Estimates, from a fitted model

Nominal ML-estimated fundamental gap of Bi5ClO7: 2.72 electron volts
Nominal ML-estimated formation enthalpy of Mg3Sb4Se9: -0.71 eV/atom
Nominal ML-estimated formation enthalpy of CaGaSiO4F: -3.1 eV/atom
Nominal ML-estimated mean atomic volume of Si14H15Br2N3O2: 14.58 Å^3